Neural-network predictions for materials that may not exist:

ML-r2SCAN+rVV10 predicts that bilayer Sr2CuO2Br2 (remark: this method failed a lab check) has a separation energy per unit area of 0.30 J m-2.
ML-r2SCAN+rVV10 gives LaBr3 (lanthanum tribromide) (P63/m, #176) (temp. 300 K) a κ_lat without phonon-isotope scattering of 1.8 W/(m K).
ML-HSE06 gives PSc5Se5 (I41/amd, #141) a predicted energy gap of 0.0 eV.
ML-HSE06 gives LaS3 (Cmcm, #63) a predicted energy gap of 1.3 eV.
ML-r2SCAN with HSE06 band edges predicts that Nb4N5 on SiGe(001) (remark: this method failed a lab check) has an electron barrier height of 0.8 eV.
ML-r2SCAN+rVV10 with HSE06 band edges gives a tetragonal CoGa3(001)/orthorhombic AlInN2(010) [wurtzite (10-10)] stack (remark: this method failed a lab check) an electron barrier height of 0.7 eV.
ML-r2SCAN with HSE06 band edges gives the GaAs(100)–ZrNi3 interface (remark: this method failed a lab check) an electron barrier height of 0.5 eV.
ML-r2SCAN+rVV10 predicts that a (011)-oriented surface of NiIn2S4 (nickel thioindate) (Pnma, #62) has an IP of 5.9 eV.
ML-r2SCAN+rVV10 with HSE06 band edges predicts that Mo(110) on BaO-ended cubic perovskite-type BaZrO3(001) has an electron barrier height of 1.0 eV.
ML-r2SCAN+rVV10 predicts that a neutral vacant antimony site in AsB2Sb (P-4m2, #115) (Sb-rich conditions) has an E_form of 4.0 eV.
ML-r²SCAN predicts that the interface between Be and a-ZrO2, interfacial oxygen 4.5 nm⁻² (remark: a learned potential made the glass; this method failed a lab check) has an effective work function of 3.6 eV.
ML-r2SCAN+rVV10 with HSE06 band edges gives a tetragonal PrOI(001)/Rb2CaO2(001) (I4/mmm) heterostructure (remark: 4f levels left out) a valence band offset ΔE_v (positive if lower in Rb2CaO2) of -3.0 eV.
ML-r2SCAN+rVV10 predicts that P63/mmc Mg(10-10) on I4/mmm MoSi2(101) (remark: this method failed a lab check) has a work of separation per unit area of 2.2 J m-2.
an ML model of the study of adsorption in HSE06 (starting from r2SCAN's structures) predicts that the (110) surface of YSi2 (I4/mmm) has a H adsorption energy (HSE06) of -0.1 eV.
ML-r²SCAN predicts that ZnRh2Bi (Pmmn) has a predicted energy gap of 0.0 eV.
ML-r²SCAN gives SiO2/HfO2 (amorphous, oxide dipole layer with Ta/Lu = 75/25) (remark: a learned potential made the glass; this method failed a lab check; the HfO2 is largely crystalline) a ΔVt of -0.08 V.
ML-r²SCAN predicts that Ga2Pt3Y (P4/mmm, #123) has a predicted energy gap of 0.0 eV.
ML-r²SCAN gives the (01-12) surface of Sc2TaLa2C2 (P-3m1) a work function Φ of 2.8 eV.
ML-r2SCAN+rVV10 with HSE06 band edges gives 1L-BiOCl in contact with ZrTe2 (remark: this method failed a lab check) an electron barrier height of 0.3 eV.
ML-r2SCAN+rVV10 gives Ba(110) on zircon-type ZrSiO4(100) (remark: this method failed a lab check) an interface separation energy of 1.0 J m-2.
ML-r2SCAN+rVV10 gives a neutral vacant oxygen site in SrSeO4 (strontium selenate) (I41/a, #88) (O-rich conditions) an E_form of 1.6 eV.
ML-r2SCAN+rVV10 predicts that C2H2K2N8O5 (Pnna, #52) has a m_e* of 11 m₀.
ML-r²SCAN predicts that amorphous Ta66Si34 oxide (remark: a learned potential made the glass) has a static k value of 11.
ML-r²SCAN predicts that non-crystalline Ge17Si27S56 (remark: a learned potential made the glass) has a static k value of 8.